Predictions of a model fitted to DFT for materials that may not exist (not simulated directly):

With ML-DFT-r2SCAN, we obtain for orthorhombic In$_2$Ca$_5$ [Ibam] a density of 3.1 g/cm³.
With ML-r²SCAN+rVV10 shifted to the HSE06 gap, we obtain for Ge14H9Br2N3O3S [P-1] a birefringence at 589 nm of 0.24.
With ML-DFT-HSE06, we obtain for N20H20S4Mg [I-4] an estimated least direct gap of 5.6 eV.
Calculations on Mg4Pd2GeSi [P-6m2] with ML-DFT-r2SCAN yield a reflectance (550 nm) of 55 %.
With ML-DFT-r2SCAN, we obtain for hexagonal GaZnNi [P6$_3$/mmc] an interband ε2 (0.5 eV) of 27.
With ML-r²SCAN+rVV10, we obtain for monoclinic AgYSe$_2$ [P2$_1$/c] a vibrational free energy (1000 K) of -475 meV/atom.
Calculations on cubic NaCl(110) deposited on orthorhombic Y$_3$TaO$_7$(100) with ML-r²SCAN+rVV10 with HSE06 band edges yield a conduction offset (film less substrate) of 0.5 eV.
Calculations on monoclinic Al$_2$Ni$_8$As [C2/m] with ML-DFT-r2SCAN yield an interband ε2 (0.75 eV) of 49.